Machine-learning estimates, not calculations

- BaTe3(001) [P-42_1m] on a La2O2S(01-11) [P-3m1] substrate: ML-estimated r²SCAN+rVV10 work of separation per unit area 0.32 J/m^2
- Zn(0001) on Ti-terminated Ti3SiC2(0001): ML-estimated r²SCAN+rVV10 (remark: this method has passed no lab check, and failed one on pairs that react) interface separation energy 3.41 J/m^2
- CoGa3(001) [P4_2/mnm] on a Hf(10-11) [P6_3/mmc] substrate: ML-estimated r²SCAN+rVV10 work of separation per unit area 3.78 J/m^2
- ScTe(10-10) [P6_3/mmc] on a Li2S(111) [Fm-3m] substrate: ML-estimated r²SCAN+rVV10 (remark: this method failed a lab check: work of separation) work of separation per unit area 0.18 J/m^2